These calculated values have been blurred a little, so none is exact.

Within the approximate HSE06 with spin–orbit coupling approximation, the change in electron Schottky barrier height for P_Si at the a-Ti0.50(Si,Ge)0.50/Si0.5Ge0.5 contact (sample 12, plane 3, site 2, neighbours: 2 Ge, 2 Si) takes the value -0.96 eV.
The energy to transfer the dopant from the AlAs interior to the interface obtained with approximate r2SCAN meta-GGA for interfacial As-site Sb in the AlAs/GaAs(001) heterostructure (1.56×10¹⁴ per cm²) is -0.3 eV.
The entry for Al-site Hf adjacent to Al-site Ga in corundum (Al2O3) records the approximate HSE06 hybrid DFT binding energy of the complex for neutral pair from neutral constituents (positive if bound) as about 0.8 eV.
The approximate HSE06 hybrid DFT functional places the migration energy along [0 0 1] for Fe migration by the interstitial mechanism in TiO2 (P42/mnm, rutile, charge +3, unpaired electrons: 3) (remark: The test that the top is a first-order saddle didn't settle; If the spin changes on the way, to 5 unpaired electrons, the barrier in r2SCAN could be as low as 0.20 eV; In HSE06 the form with 5 unpaired electrons is 0.30 eV lower, and its own barrier is 0.24 eV) at 0.7 eV.
Here the (-2/-3) thermodynamic transition level above the valence band edge for Si-site Ti adjacent to antisite Si on the N sublattice in β-Si3N4 (P6_3/m, hexagonal) (remark: some electrons of Si_N–Ti_Si(-3) may be the host's own) is given by approximate PBE0 as 5.89 eV.
System: barium hexafluoronickelate(IV) (11-20) [R-3m]/indium monoselenide (0001) [R3m]; functional: approximate r²SCAN+rVV10; work of separation (WoS): 0.37 J/m^2.
